1. K2N3U [No. 12]: ML-r²SCAN shifted to the HSE06 gap predicted excess of the optical onset over the energy gap 0.20 eV
2. ZrTe2(0001) (P-3m1) on a Nb3Au(110) (Pm-3n) substrate, fit 3: ML-r²SCAN+rVV10 shortest nearest-neighbour distance across the interface 2.7 Å
3. PdSi(101) (Pnma) on a MoP2(010) (Cmc21) substrate: ML-r²SCAN+rVV10 contact potential across the interface -0.1 eV
4. ErBi2O4Br [P21/m]: ML-vdW-DF-cx (remark: 4f moments left out) magnetization M 0.00 μ_B/atom